Surrogate-model predictions

- cubic Sc$_{2}$O$_{3}$, Zr$_\text{Sc}$-Fe$_\text{i}$ associate: estimated HSE06 hybrid DFT pairing energy (positive = bound) for Zr$_\text{Sc}^{•}$ + Fe$_\text{i}^{×}$ -> (Zr$_\text{Sc}$–Fe$_\text{i}$)$^{•}$ 0.25 eV
- GaN, C$_\text{Ga}$-I$_\text{N}$ associate: ML-predicted HSE06 hybrid DFT pairing energy (positive = bound) for C$_\text{Ga}^{•}$ + I$_\text{N}^{••}$ -> (C$_\text{Ga}$–I$_\text{N}$)$^{•••}$ 0.5 eV
- cassiterite (SnO$_{2}$), Ge$_\text{Sn}$-In$_\text{Sn}$ associate: surrogate HSE06 hybrid DFT pairing energy (positive = bound) for Ge$_\text{Sn}^{×}$ + In$_\text{Sn}^{×}$ -> (Ge$_\text{Sn}$–In$_\text{Sn}$)$^{×}$ 0.4 eV
- anatase TiO$_{2}$, pair made of a Re substitutional on Ti and a vanadium interstitial defect: ML-predicted HSE06 hybrid DFT pairing energy (positive = bound) for Re$_\text{Ti}^{•}$ + vanadium$_\text{i}^{••}$ -> (Re$_\text{Ti}$–vanadium$_\text{i}$)$^{•••}$ 0.01 eV
- ceria (CeO2) in Fm-3m, interstitial Cu next to interstitial Na: estimated HSE06 hybrid DFT pairing energy (positive = bound) for Cu$_\text{i}^{•••}$ + Na$_\text{i}^{•}$ -> (Cu$_\text{i}$–Na$_\text{i}$)$^{••••}$ -0.08 eV
- ZrHfO$_{4}$ in Pc, Y$_\text{Zr}$-Zn$_\text{Zr}$ associate, alloy with ordered site occupancy: estimated HSE06 hybrid DFT pairing energy (positive = bound) for Y$_\text{Zr}$′ + Zn$_\text{Zr}^{×}$ -> (Y$_\text{Zr}$–Zn$_\text{Zr}$)′ 0.55 eV
- 2H-WS$_{2}$, Be$_\text{W}$-Ca$_\text{W}$ associate: ML-estimated HSE06 hybrid DFT pairing energy (positive = bound) for Be$_\text{W}$′ + Ca$_\text{W}$′′ -> (Be$_\text{W}$–Ca$_\text{W}$)′′′ 0.29 eV
- zinc-blende SiGe in F-43m, Hf$_\text{Si}$-Mg$_\text{Ge}$ associate, alloy with ordered site occupancy: ML-estimated HSE06 hybrid DFT pairing energy (positive = bound) for neutral defects 0.58 eV
- beta-Si3N4 in P63/m, Ag on Si's site next to interstitial Na: estimated HSE06 hybrid DFT pairing energy (positive = bound) for Ag$_\text{Si}$′′ + Na$_\text{i}^{•}$ -> (Ag$_\text{Si}$–Na$_\text{i}$)′ 1.83 eV
- HfO$_{2}$ in Pca2$_{1}$, F$_\text{O}$-La$_\text{Hf}$ associate: ML-estimated HSE06 hybrid DFT pairing energy (positive = bound) for neutral defects 5.33 eV
- 4H-SiC, B$_\text{Si}$-N$_\text{Si}$ associate: ML-estimated HSE06 hybrid DFT pairing energy (positive = bound) for B$_\text{Si}$′ + N$_\text{Si}^{•}$ -> (B$_\text{Si}$–N$_\text{Si}$)$^{×}$ 0.72 eV
- rhombohedral perovskite AlLaO$_{3}$, Hf$_\text{Al}$-Na$_\text{La}$ associate: ML-estimated HSE06 hybrid DFT pairing energy (positive = bound) for Hf$_\text{Al}^{•}$ + Na$_\text{La}$′ -> (Hf$_\text{Al}$–Na$_\text{La}$)$^{×}$ 0.35 eV
- zinc-blende GaAs in F-43m, Cl on As's site next to Ge on Ga's site: ML-HSE06 hybrid DFT pairing energy (positive = bound) for neutral defects 0.56 eV
- Ge, B$_\text{Ge}$-Cu$_\text{i}$ associate: ML-HSE06 hybrid DFT pairing energy (positive = bound) for B$_\text{Ge}$′ + Cu$_\text{i}^{•}$ -> (B$_\text{Ge}$–Cu$_\text{i}$)$^{×}$ 0.39 eV
- zinc-blende InP in F-43m, Sb on In's site next to Y on In's site: ML-estimated HSE06 hybrid DFT pairing energy (positive = bound) for Sb$_\text{In}^{•}$ + Y$_\text{In}^{×}$ -> (Sb$_\text{In}$–Y$_\text{In}$)$^{•}$ 0.05 eV
- monoclinic ZrO$_{2}$, Va$_\text{O}$-Co$_\text{i}$ associate: ML-predicted HSE06 hybrid DFT pairing energy (positive = bound) for Va$_\text{O}^{×}$ + Co$_\text{i}$′ -> (Va$_\text{O}$–Co$_\text{i}$)′ 1.19 eV